Surrogate-model predictions

| Formula | Symmetry | Case | Method | Pairing energy for neutral pair from neutral constituents (positive = bound) [eV] |
|---|---|---|---|---|
| 4H-SiC | P63mc, No. 186 | magnesium-on-silicon substitution adjacent to a zinc-on-carbon substitution (MgSi–ZnC) | ML-estimated HSE06 | 2.33 |